{"compound": "monoclinic CaPdInO4", "space_group": "No. 15", "method": "ML-r2SCAN", "vibrational free energy (200 K) [meV/atom]": 50}
{"compound": "Zn3Te2S", "space_group": "P3m1", "method": "ML-r²SCAN+rVV10", "vibrational free energy (200 K) [meV/atom]": -1}
{"compound": "monoclinic BaMnTe2", "space_group": "No. 14", "method": "ML-r²SCAN+rVV10", "vibrational free energy (200 K) [meV/atom]": -21}
{"compound": "orthorhombic K3TaSe4", "space_group": "No. 62", "method": "ML-r²SCAN+rVV10", "vibrational free energy (200 K) [meV/atom]": -15}
{"compound": "monoclinic Ba2Na2Cd2S5", "space_group": "No. 12", "method": "ML-r2SCAN", "vibrational free energy (200 K) [meV/atom]": 0}
{"compound": "rhombohedral La2SeF4", "space_group": "No. 166", "method": "ML-r2SCAN", "vibrational free energy (200 K) [meV/atom]": 19}
{"compound": "RbNaNpF6", "space_group": "P-31c", "method": "ML-r2SCAN", "vibrational free energy (200 K) [meV/atom]": 15}
{"compound": "BaMg2Al2N4", "space_group": "P4/m", "method": "ML-r2SCAN", "vibrational free energy (200 K) [meV/atom]": 68}
{"compound": "orthorhombic YCAsO2", "space_group": "No. 63", "method": "ML-r2SCAN", "vibrational free energy (200 K) [meV/atom]": 61}
{"compound": "rhombohedral CoAlP2S6", "space_group": "No. 146", "method": "ML-r²SCAN+rVV10", "vibrational free energy (200 K) [meV/atom]": 39}
{"compound": "orthorhombic SrAu4S7", "space_group": "No. 31", "method": "ML-r2SCAN", "vibrational free energy (200 K) [meV/atom]": 10}
{"compound": "Ba3SmMn2O9", "space_group": "P63/mmc", "method": "ML-r2SCAN", "vibrational free energy (200 K) [meV/atom]": 37}